Estimates for ideal, clean interfaces

Within ML-r²SCAN+rVV10, tetragonal NiSi₃P₄(100) covered by orthorhombic K₂PtS₂(001) is found to have a work of interfacial separation of 0.35 J m-2.

P4/mcc NbTe4(110) on P42/mnm Ti2N(111) was studied in ML-r²SCAN+rVV10, where its work of interfacial separation equals 2.61 J m-2.

cubic YB₁₂(111) covered by hexagonal Pt₂B(101̄0) was studied in ML-r²SCAN+rVV10, where its work of interfacial separation equals 3.73 J m-2.

Within ML-r²SCAN+rVV10, I4/mmm In(101) on Fdd2 Au2O3(100) (remark: this method failed a lab check: work of separation) is found to have a work of interfacial separation of 3.47 J m-2.

Within ML-r²SCAN+rVV10, cubic TiIr₃(100) covered by hexagonal ScTe(101̄1) is found to have a work of interfacial separation of 3.95 J m-2.

Within ML-r²SCAN+rVV10, antifluorite K₂Te(110) covered by trigonal MgAl₂C₂(0001) is found to have a work of interfacial separation of 0.4 J m-2.

Within ML-r²SCAN+rVV10, hexagonal Sr(101̄1) covered by hexagonal Pd₂Ge(101̄0) is found to have a work of interfacial separation of 2.21 J m-2.

cubic FeNi₃(110) covered by delafossite PtCoO₂(011̄2) was studied in ML-r²SCAN+rVV10, where its work of interfacial separation equals 3.01 J m-2.

Within ML-r²SCAN+rVV10, Cmcm HfGe2(010) on C2/c Bi2Ti4O11(100) (remark: this method failed a lab check: work of separation) is found to have a work of interfacial separation of 0.89 J m-2.

Within ML-r²SCAN+rVV10, tetragonal CuInS₂(101) covered by trigonal AgScSe₂(0001) is found to have a work of interfacial separation of 0.75 J m-2.

Within ML-r²SCAN+rVV10, hexagonal Si₃N₄(101̄0) covered by fcc Al(110) (remark: this method failed a lab check: work of separation) is found to have a work of interfacial separation of 2.81 J m-2.

Within ML-r²SCAN+rVV10, P63/mmc AuSn(0001) on Pm-3m HfRu(110) is found to have a work of interfacial separation of 2.97 J m-2.

tetragonal Cu₂CdSiTe₄(001) covered by B2 PrMg(100) was studied in ML-r²SCAN+rVV10 (remark: this method failed a lab check: work of separation), where its work of interfacial separation equals 2.23 J m-2.

Within ML-r²SCAN+rVV10, cubic Ca₃SnO(110) covered by cubic SrCl₂(110) is found to have a work of interfacial separation of 0.91 J m-2.

Within ML-r²SCAN+rVV10, P213 RhSi(110) on Cmcm YSi(111) is found to have a work of interfacial separation of 2.58 J m-2.

hexagonal K₃As(0001) covered by fcc Cu(110) was studied in ML-r²SCAN+rVV10 (remark: this method failed a lab check: work of separation), where its work of interfacial separation equals 0.89 J m-2.